Surrogate-model predictions

P2_1/m titanium trisulfide (101)/Fm-3m strontium oxide (100) interface by estimated r2SCAN+rVV10 => separation work 0.5 J m-2
R-3m Bi4Se3(0001) on Pm-3m HfRu(100) by estimated r2SCAN+rVV10 => separation work 2.9 J m-2
F-43m TmNiSb(100) on P4/nmm BaHBr(001) by estimated r2SCAN+rVV10 => separation work 0.9 J m-2
P6_3/mmc zirconium(10-11)/P-6m2 tantalum nitride (10-10) interface by estimated r2SCAN+rVV10 => separation work 3.9 J m-2
P6_3/mmc Ti2GaC(0001)/F-43m indium antimonide (111)A interface by estimated r2SCAN+rVV10 (remark: this method failed a lab check: work of separation) => separation work 3.1 J m-2
molybdenum disilicide-type molybdenum disilicide (110) covered by silver(001) by estimated r2SCAN+rVV10 (remark: this method has passed no lab check, and failed one on pairs that react) => ideal work of separation (W_sep) 2.2 J m-2
Pm-3m YAg(110) on R-3m GaGeTe(0001) by estimated r2SCAN+rVV10 (remark: this method failed a lab check: work of separation) => separation work 0.9 J m-2
P6_3/mmc nickel antimonide (10-10)/C2/c lutetium niobate (110) interface by estimated r2SCAN+rVV10 (remark: this method failed a lab check: work of separation) => separation work 0.5 J m-2